Surrogate-model predictions

According to estimated r²SCAN+rVV10, P21/c MoO2(010) on Pm-3m TbMg(110) has a work of separation of 3.36 J/m^2.